Crystal & Space group & Theory & Result \\
\hline
BaSnO3 (100) with a SnO2 (101) overlayer & - & ML-r2SCAN+rVV10 with HSE06 band edges & valence band discontinuity ΔEv (positive if higher in SnO2) -0.10 eV \\
Ba4Ga4LaLu2O16Y & #2 & ML-HSE06, on the structure from r2SCAN & high-frequency dielectric constant (HSE06) 3.68 \\